Machine-learning estimates, not calculations

With ML-estimated r2SCAN+rVV10, we obtain for sodium(110)/ditungsten carbide (101) (remark: this method has passed no lab check, and failed one on pairs that react) a work of separation of 1.42 J m-2.
With ML-estimated r2SCAN+rVV10, we obtain for an YGa2(10-11) [P6/mmm]/lanthanum monoselenide (100) [Fm-3m] junction a work of separation of 1.22 J m-2.
With ML-estimated r2SCAN+rVV10, we obtain for a TaIr3(100) [Pm-3m]/antimony(0001) [R-3m] junction a work of separation of 2.8 J m-2.
With ML-estimated r2SCAN+rVV10, we obtain for Cmc21 BaZnF4(010) on P42/mnm MnO2(100) a work of separation of 0.91 J m-2.
With ML-estimated r2SCAN+rVV10, we obtain for a niobium diarsenide (20-1) [C2/m]/dizirconium silicide (001) [I4/mcm] junction a work of separation of 3.65 J m-2.
With ML-estimated r2SCAN+rVV10, we obtain for a PdCoO2(0001) [R-3m]/pentaniobium trisilicide (101) [I4/mcm] junction a work of separation of 5.35 J m-2.
Calculations on an iridium triarsenide (110) [Im-3]/lead sulfide (110) [Fm-3m] junction with ML-estimated r2SCAN+rVV10 yield a work of separation of 1.22 J m-2.
With ML-estimated r2SCAN+rVV10, we obtain for a Ti2AlN(0001) [P63/mmc]/Ta2Ni(211) [I4/mcm] junction a work of separation of 5.04 J m-2.
With ML-estimated r2SCAN+rVV10, we obtain for a Hf5Ge3(10-10) [P63/mcm]/PtSb(10-10) [P63/mmc] junction a work of separation of 2.96 J m-2.
With ML-estimated r2SCAN+rVV10, we obtain for I4/mmm NbGa3(001) on I41/amd WB(112) a work of separation of 3.71 J m-2.
Calculations on Fd-3m Y2Ti2O7(110) on Cmcm Sr2Ta2O7(010) with ML-estimated r2SCAN+rVV10 yield a work of separation of 1.01 J m-2.
Calculations on Pmn21 Cu3AsS4(010) on P-3m1 Li2CeN2(0001) with ML-estimated r2SCAN+rVV10 yield a work of separation of 0.72 J m-2.
Calculations on a hafnium pentatelluride (010) [Cmcm]/nickel germanide (101) [Pnma] junction with ML-estimated r2SCAN+rVV10 yield a work of separation of 0.98 J m-2.
Calculations on a rhodium(111) [Fm-3m]/ruthenium diarsenide (010) [Pnnm] junction with ML-estimated r2SCAN+rVV10 (remark: this method failed a lab check: work of separation) yield a work of separation of 3.14 J m-2.
Calculations on a praseodymium dihydride (110) [Fm-3m]/silica(110) [I-42d] junction with ML-estimated r2SCAN+rVV10 (remark: this method failed a lab check: work of separation) yield a work of separation of 1.95 J m-2.
Calculations on a SrNbO3(010) [Pnma]/niobium gallium carbide (0001) [P63/mmc] junction with ML-estimated r2SCAN+rVV10 yield a work of separation of 2.94 J m-2.
With ML-estimated r2SCAN+rVV10, we obtain for a LaGa2(10-11) [P6/mmm]/cesium chloride (110) [Pm-3m] junction (remark: this method failed a lab check: work of separation) a work of separation of 0.61 J m-2.
Calculations on an ErMg(110) [Pm-3m]/gallium nitride (110) [F-43m] junction with ML-estimated r2SCAN+rVV10 (remark: this method failed a lab check: work of separation) yield a work of separation of 2.92 J m-2.
With ML-estimated r2SCAN+rVV10, we obtain for P42/nmc ZrO2(101) on P-3m1 Ge2Sb2Te5(0001) a work of separation of 0.37 J m-2.
With ML-estimated r2SCAN+rVV10, we obtain for a sodium(110) [Im-3m]/trititanium aluminide (0001) [P63/mmc] junction a work of separation of 1.34 J m-2.
Calculations on an YPd3(111) [Pm-3m]/tin(100) [I41/amd] junction with ML-estimated r2SCAN+rVV10 yield a work of separation of 2.28 J m-2.
With ML-estimated r2SCAN+rVV10, we obtain for Pbam Y4C5(010) on Im-3m K(100) a work of separation of 0.79 J m-2.
With ML-estimated r2SCAN+rVV10, we obtain for R-3m RbTbSe2(10-11) on P-3m1 La2O2Se(01-11) a work of separation of 0.65 J m-2.
With ML-estimated r2SCAN+rVV10, we obtain for a cobalt(10-11) [P63/mmc]/niobium phosphide (001) [I41md] junction a work of separation of 4.39 J m-2.
Calculations on a zirconium monosilicide (010) [Cmcm]/hafnium triselenide (101) [P21/m] junction with ML-estimated r2SCAN+rVV10 (remark: this method failed a lab check: work of separation) yield a work of separation of 1.21 J m-2.
Calculations on a Pd3Sn(100) [Pm-3m]/tantalum disilicide (0001) [P6422] junction with ML-estimated r2SCAN+rVV10 yield a work of separation of 4.25 J m-2.
Calculations on Fm-3m LaH2(111) on P63/mmc NiSb(10-10) with ML-estimated r2SCAN+rVV10 yield a work of separation of 1.47 J m-2.
With ML-estimated r2SCAN+rVV10, we obtain for P-31m Ta2N(0001) on P63/mmc Re(10-11) a work of separation of 6.6 J m-2.
With ML-estimated r2SCAN+rVV10, we obtain for Pbcn W2C(101) on I4/m CsAgO(110) (remark: this method failed a lab check: work of separation) a work of separation of 0.89 J m-2.
Calculations on P63/mmc Sr(0001) on C2/m TaAs2(20-1) with ML-estimated r2SCAN+rVV10 yield a work of separation of 2.25 J m-2.
Calculations on a Nb6C5(11-1) [C2/m]/lanthanum disilicate (001) [P21/c] junction with ML-estimated r2SCAN+rVV10 (remark: this method failed a lab check: work of separation) yield a work of separation of 1.51 J m-2.
With ML-estimated r2SCAN+rVV10, we obtain for a nickel nitride (0001) [P6322]/BaAg2(011) [Imma] junction a work of separation of 2.33 J m-2.